Compound & Space group & Case & Functional & Remark & Result \\
\hline
La3ZnAlS7 & P63 & N on S's site & ML-r2SCAN with HSE06 band edges & further charges may be stable & (-/0) thermodynamic transition level above the valence band edge 0.59 eV \\
monoclinic Al3RhO6 (100) & C2/c, No. 15 & - & an ML model of the study of adsorption in HSE06 (starting from r2SCAN's structures) & - & S adsorption energy (HSE06) 1.47 eV \\
amorphous Ti0.39Nb0.25La0.2Zr0.16O2.025 & - & - & ML-r2SCAN+rVV10 & a learned potential made the glass & volumetric mass density 4.95 g/cm^3 \\
Ba3SeS5 & Pnma & - & ML-r2SCAN+rVV10 & - & incompressibility 38.7 GPa \\